Crystal  Symmetry  Method  Largest atom-resolved magnetic moment [μ_B]
LaMnSi11  C2/m  ML-DFT (r2SCAN)  1.9
MgIrV(AcO3)2  P2/m  ML-DFT (r2SCAN)  1.4